Estimates for ideal, clean interfaces

Crystal, Theory, W_sep [J/m2]
perovskite GdScO3(100)/monoclinic Bi2In4S9(001) junction, estimated r2SCAN+rVV10, 1.08